These calculated values have been blurred a little, so none is exact.

The approximate r2SCAN value of the highest saddle-point energy for solute jumps for Ni-vacancy-assisted migration of Ni-site Au in fluorite-type NiSi₂ (remark: In r2SCAN the search met a form with two or more host atoms on other elements' sites, 3.1 eV under the path's top) is about 1.32 eV.
If you need the hole injection barrier for a largely disordered Zn/a-HfO₂ gate stack, with 4.5 interfacial O atoms per nm² (remark: a learned potential made the glass; doubtful), approximate r2SCAN with HSE06 band edges gives 3.97 eV.
In approximate r2SCAN+rVV10 with HSE06 band edges, the conduction band offset (film relative to the substrate) associated with Mg₃NF₃ (100) [Pm3̄m] on a CsHgF₃ (100) [Pm3̄m] substrate is 4.63 eV.
Going by approximate r2SCAN, the site energy w.r.t. the main interface site (substituting for N, 4th GaN atomic layer) for O replacing N at the interface between In₀.₂₅Ga₀.₇₅N and the GaN(0001) substrate (2.85×10¹⁴ cm⁻²) should be about 0.41 eV.
Going by approximate HSE06, the interface segregation energy E_seg with respect to bulk Si for As in place of Ge or Si at the interface of Si on Si0.75Ge0.25(001) (1.66×10¹⁴ per cm²) (remark: the alloy is an ordered stand-in) should be -0.01 eV.
For the conduction band offset (second layer relative to the first layer) for an In₀.₉₃₇₅Al₀.₀₆₂₅As₀.₅P₀.₅/In₀.₂₅Ga₀.₇₅As heterostructure on InP(001), the approximate HSE06 with spin–orbit coupling value is -0.15 eV.
For the pairing energy for neutral defects (positive = bound) of F on O's site next to a vacancy of O in rutile SnO2 (P42/mnm), approximate HSE06 yields about 0.3 eV.
Turning to Ti with B in solid solution (800 K), the approximate r2SCAN grain boundary segregation free energy amounts to -0.10 eV.
The change in n-type Schottky barrier height for Sb substituting for Si in plane 5 (site 1, 4 Si neighbors) at the a-Ti₀.₅₀Si₀.₅₀/Si interface, sample 14, according to approximate r2SCAN (VASP, relaxed, k points: 4, spin orbit: False), is -0.4 eV.
